SrLa4P5 (Immm) by ML-r2SCAN+rVV10 => rms Fermi velocity ⟨v_F²⟩^(1/2) 2.71 ×10⁵ m/s
CaAl6Fe3Ni4 (Cm) by ML-r²SCAN => rms Fermi velocity ⟨v_F²⟩^(1/2) 2.91 ×10⁵ m/s
La6MgAl3 (P21/m) by ML-r²SCAN => rms Fermi velocity ⟨v_F²⟩^(1/2) 1.94 ×10⁵ m/s
Zn11Al (I41/amd) by ML-r²SCAN => rms Fermi velocity ⟨v_F²⟩^(1/2) 9.3 ×10⁵ m/s